Task: estimate the ML-r2SCAN result for CuSeAs4S8 (space group No. 160) (at 300 kelvin).
Answer: percentage contribution of four-phonon processes to the scattering of heat-carrying phonons 8.0

Q: What does ML-r2SCAN give for Pr3Re12Si6Ni (space group I4/m) (remark: 4f moments left out)?
A: The max. atomic-sphere spin moment ms is 0.45 μ_B.

Task: estimate the ML-r2SCAN result for Bi3Ni (space group No. 62).
Answer: reflectivity at the dip 56.0 %

Task: estimate the ML-r2SCAN result for V3Se3Ni (space group No. 187).
Answer: density 6.35 g/cm^3

Q: What does ML-r2SCAN with HSE06 band edges give for tantalum substituting for tungsten in WY2O6 (space group No. 19) (at the defect's most favorable μ limit) (remark: further charges may be stable)?
A: The formation energy E_f of the defect with charge -1 for a Fermi level at the top of the valence band is 2.83 eV.

Task: estimate the ML-r2SCAN result for Ti8SiNi3P3Pd (space group No. 11).
Answer: L* value 76.0

Task: estimate the ML-r2SCAN result for Cd2RuGe2 (space group No. 139).
Answer: interband imaginary permittivity ε″ at 1.25 eV 20.3

Task: estimate the ML-r2SCAN shifted to the HSE06 gap result for Cd6Zr3Mg11Se20 (space group No. 166).
Answer: theoretical maximum power conversion efficiency of a 0.5 μm thick solar cell from direct absorption 15.5 %

Q: What does ML-r2SCAN give for a (1 0 0)-oriented surface of BaSi2O2As2 (space group No. 60)?
A: The scalar surface stress ½ Tr f (positive if tensile) is -0.05 N/m.

Task: estimate the ML-r2SCAN result for La2NSeF (space group No. 12) (at 300 kelvin).
Answer: specific-heat-weighted anharmonic phonon linewidth in percent of frequency 1.96

Task: estimate the ML-r2SCAN result for Nb3Si14Mo14Ir2Pt (space group No. 44).
Answer: volume 14.4 Å³/atom

Q: What does ML-r2SCAN shifted to the HSE06 gap give for Bi3O2S2I (space group No. 107)?
A: The refractive index along the c axis at 589 nm is 3.23.

Q: What does ML-r2SCAN give for Hf2Ca5Ge2N2O10 (space group No. 150)?
A: The hole eff. mass (c direction) is 3.1 m_0.

Q: What does ML-r2SCAN give for ScGaAg6 (space group C2/m)?
A: The volume is 17.4 Å³/atom.

Task: estimate the ML-r2SCAN+rVV10 result for Ca3YTe4 (space group Cmmm).
Answer: interband imaginary permittivity ε″ at 5 eV 8.00

Task: estimate the ML-r2SCAN result for PdLaAgO3 (space group No. 12).
Answer: maximum phonon frequency 664 cm^-1

Q: What does ML-r2SCAN+rVV10 give for a film of tantalum disulfide (0001) on disilicon dinitride oxide (100)?
A: The minimum distance across the interface d_min is 1.86 Å.

Task: estimate the ML-r2SCAN+rVV10 result for ordered Ba0.25Sr0.75Cu (space group No. 156).
Answer: interband imaginary permittivity ε″ at 0.5 eV 66

Task: estimate the ML-HSE06 result for Mg4FeO8 (space group P-1).
Answer: estimated smallest direct band-gap energy Eg,dir 2.12 eV

Task: estimate the ML-r2SCAN result for NaCaN3O6 (space group No. 146).
Answer: lattice vibrational free energy at 600 K -48 meV/atom

Task: estimate the ML-r2SCAN+U result for RuFeNd2O6 (space group No. 146) (remark: 4f moments left out).
Answer: ferromagnetic stabilization energy relative to the lowest competing magnetic order -29 meV per magnetic atom

Task: estimate the ML-HSE06 result for AlSrCd2S4 (space group No. 121).
Answer: estimated smallest direct band-gap energy Eg,dir 1.60 eV

Q: What does ML-r2SCAN give for Au2Zr3La2 (space group No. 160)?
A: The elastic modulus is 74 GPa.

Task: estimate the ML-r2SCAN result for Sc3LaP4O16 (space group No. 139) (at 300 kelvin).
Answer: percentage contribution of four-phonon processes to the scattering of heat-carrying phonons 6.7

Task: estimate the ML-r2SCAN shifted to the HSE06 gap result for Th2PbO6 (space group No. 12).
Answer: E_onset (direct absorption, α = 1/μm) 3.06 eV

Q: What does ML-r2SCAN+rVV10 shifted to the HSE06 gap give for C15H14FNO (space group No. 4)?
A: The refractive index n (λ → ∞) is 1.76.

Task: estimate the ML-r2SCAN+U result for CaAs2O6 (space group No. 43).
Answer: vt 3.34 km/s

Q: What does ML-r2SCAN give for Zn12LaHf (space group No. 123)?
A: The reflectivity at 550 nm is 60.5 %.

Task: estimate the ML-r2SCAN result for IrSm3Ge2 (space group No. 62).
Answer: lowest plasma frequency ωp 1.05 eV

Q: What does ML-r2SCAN give for Ta2CaSrO7 (space group No. 38)?
A: The dimensionless Fröhlich hole–phonon coupling constant is 4.8.

Q: What does ML-r2SCAN give for Ni2MnYb6Ge6 (space group No. 3)?
A: The ρ0λ along the best axis is 23.9 ×10⁻¹⁶ Ω m².

Task: estimate the ML-r2SCAN shifted to the HSE06 gap result for Ti7Ra2O16 (space group No. 148).
Answer: optical absorption coefficient for vertical transitions at a wavelength of 589 nm 0.0 per μm